Estimated by a model fitted to DFT

wurtzite AlN in P63mc, substitutional Na on the Al sublattice next to Zr replacing an Al atom by ML-HSE06 -> binding energy for Na_Al(-1) + Zr_Al(+1) → Na_Al–Zr_Al(0) 0.81 eV